# Properties predicted by machine learning for known or invented materials (not calculations)

When Bi vacancy in LaBiCu2O2Se2 (space group P4mm) is calculated with ML-hybrid DFT (HSE06) (remark: further charges may be stable), the acceptor level (0/−1) above Ev is 0.00 eV.
We ran ML-DD-RSH-CAM on a substitutional nickel impurity at the oxygen site in LaCuOSe (space group P4/nmm, no. 129) (remark: further charges may be stable) and found that its acceptor level (0/−1) above Ev is 1.71 eV.